# A fitted model's guesses for real and hypothetical materials (not simulated directly)

When tetragonal intermetallic MgTiNi2 (P4/mmm, no. 123) is calculated with ML-DFT (r2SCAN), the ratio of absorption cross-section to particle volume for a small sphere suspended in water at wavelengths of 400 to 700 nm is 13.4 μm²/μm³.

When hexagonal lead tantalum sulfide (PbTaS2) (P-6m2, no. 187) is calculated with ML-DFT (r2SCAN), the ratio of absorption cross-section to particle volume for a small sphere suspended in water at wavelengths of 400 to 700 nm is 16.9 μm²/μm³.

When ZrYCu (P4/mmm) is calculated with ML-DFT (r2SCAN), the ratio of absorption cross-section to particle volume for a small sphere suspended in water at wavelengths of 400 to 700 nm is 19.1 μm²/μm³.

We ran ML-DFT (r2SCAN) on orthorhombic intermetallic Mg2ScPdAu (Pmmn, no. 59) and found that its ratio of absorption cross-section to particle volume for a small sphere suspended in water at wavelengths of 400 to 700 nm is 25.9 μm²/μm³.

When rhombohedral intermetallic LaPd4GaAl2 (R-3m, no. 166) is calculated with ML-DFT (r2SCAN), the ratio of absorption cross-section to particle volume for a small sphere suspended in water at wavelengths of 400 to 700 nm is 29.8 μm²/μm³.

We ran ML-DFT (r2SCAN) on FeIr2Zn (Fm-3m) and found that its ratio of absorption cross-section to particle volume for a small sphere suspended in water at wavelengths of 400 to 700 nm is 8.80 μm²/μm³.

When tetragonal intermetallic La2IrAu3Ga4 (P-4m2, no. 115) is calculated with ML-DFT (r2SCAN), the ratio of absorption cross-section to particle volume for a small sphere suspended in water at wavelengths of 400 to 700 nm is 21.2 μm²/μm³.

When orthorhombic intermetallic NbPt2Zn2 (Cmmm, no. 65) is calculated with ML-DFT (r2SCAN), the ratio of absorption cross-section to particle volume for a small sphere suspended in water at wavelengths of 400 to 700 nm is 14.7 μm²/μm³.

We ran ML-DFT (r2SCAN) on hexagonal intermetallic Zr3Cu2AuAl3 (P-62m, no. 189) and found that its ratio of absorption cross-section to particle volume for a small sphere suspended in water at wavelengths of 400 to 700 nm is 14.3 μm²/μm³.

When tetragonal intermetallic CoPt4Al3 (I4/mmm, no. 139) is calculated with ML-DFT (r2SCAN), the ratio of absorption cross-section to particle volume for a small sphere suspended in water at wavelengths of 400 to 700 nm is 15.4 μm²/μm³.

We ran ML-r²SCAN+rVV10 on La3Bi2Se (Immm) and found that its ratio of absorption cross-section to particle volume for a small sphere suspended in water at wavelengths of 400 to 700 nm is 11.4 μm²/μm³.

We ran ML-DFT (r2SCAN) on Ba3Gd3Mg3V3Ag2 (C2) and found that its ratio of absorption cross-section to particle volume for a small sphere suspended in water at wavelengths of 400 to 700 nm is 22.5 μm²/μm³.

When orthorhombic intermetallic La6Co2In (Immm, no. 71) is calculated with ML-DFT (r2SCAN), the ratio of absorption cross-section to particle volume for a small sphere suspended in water at wavelengths of 400 to 700 nm is 15.1 μm²/μm³.

When monoclinic Ba3Ag2B5Ir6Rh9 (Cm, no. 8) is calculated with ML-DFT (r2SCAN), the ratio of absorption cross-section to particle volume for a small sphere suspended in water at wavelengths of 400 to 700 nm is 16.0 μm²/μm³.

When Zr3CoZn (Cmc21) is calculated with ML-DFT (r2SCAN), the ratio of absorption cross-section to particle volume for a small sphere suspended in water at wavelengths of 400 to 700 nm is 13.7 μm²/μm³.

We ran ML-DFT (r2SCAN) on tetragonal intermetallic ZrMoPt2 (P4/mmm, no. 123) and found that its ratio of absorption cross-section to particle volume for a small sphere suspended in water at wavelengths of 400 to 700 nm is 10.6 μm²/μm³.